Machine-learned estimates follow: all values approximate what the named method would give, and none is a calculation or measurement. Some random noise has been added.

Density functional theory with estimated HSE06 puts the binding energy (positive if they attract) (between neutral defects) for a complex of an interstitial Sc atom and a Nb substitutional on Mg in rock-salt magnesium oxide at 3.7 eV.
Estimated HSE06 | interstitial N next to interstitial Ta in HfZrO4 (Pc, an ordered alloy) | pairing energy (> 0 is attractive) for neutral defects | about 5.2 eV
Here the pairing energy (isolated defects minus complex) for neutral defects for Te on O's site next to interstitial B in α-quartz SiO2 (P3221) is given by estimated HSE06 as -1.19 eV.
System: the As_Zn–Bi_Te pair in ZnTe; functional: estimated HSE06; complex binding energy (> 0 is attractive) for neutral pair from neutral constituents: about 2.6 eV.
At the estimated HSE06 level, the association energy for neutral defects (positive = bound) for the Ge–Ag complex (Ge_La–Ag_La) in rhombohedral AlLaO3 is 2.8 eV.
When the palladium–sulfur complex (Pd_Sn–Sᵢ) in rutile stannic oxide is treated with estimated HSE06, the Eb (positive means attraction) for neutral defects is 1.98 eV.
We consider a Zr vacancy neighboring Cd replacing Zr in monoclinic HfZrO₄ (#7, an ordered alloy), for which the estimated HSE06 E_bind for neutral pair from neutral constituents (energy released on pairing) is 0.49 eV.
Within the estimated HSE06 approximation, the pairing energy (> 0 is attractive) for neutral defects for the Ni interstitial next to the Zr interstitial (Ni_i–Zr_i) in sinoite (Si2N2O) takes the value about 1.9 eV.
We report the estimated HSE06 E_bind (positive = bound) for neutral pair from neutral constituents for Te on O's site next to interstitial W in monoclinic HfO2 (P21/c) as about 0.50 eV.
The entry for Cl on O's site next to Zr on Si's site in Si2N2O (Cmc21) records the estimated HSE06 complex binding energy (positive if bound) for neutral pair from neutral constituents as 1.2 eV.
What does estimated HSE06 give for the pairing energy for neutral pair from neutral constituents (positive means attraction) of the $\mathrm{Bi_{P}}$–$\mathrm{V_{P}}$ center in zinc-blende gallium phosphide? 0.8 eV.
We consider the vacancy–vacancy complex (V_Hf–V_Hf) in hafnium silicate (HfSiO4) (I41/amd), for which the estimated HSE06 E_b (neutral defects, positive = bound) is 1.3 eV.
Method: estimated HSE06; property: binding energy (positive if they attract) (between neutral defects); structure: interstitial Li next to interstitial W in zinc-blende GaP (F-43m); value: about 0.5 eV.
Applied to an interstitial nitrogen atom neighboring a bromine substitutional on antimony in gallium antimonide (GaSb), estimated HSE06 gives the complex binding energy (neutral pair from neutral constituents, positive if bound) as 1.2 eV.
The neutral-pair binding energy (positive when the pair is more stable than its separate neutral parts) that estimated HSE06 assigns to WSe<sub>2</sub> monolayer with the N_Se substitutional defect sitting right next to the Co adatom is 2.5 eV.
As for selenium at the phosphorus position neighboring platinum at the gallium position in zinc-blende gallium(III) phosphide (F$\bar{4}$3m, #216), the pair binding energy for neutral defects (energy cost of separating the pair) with estimated HSE06 comes out at 0.5 eV.
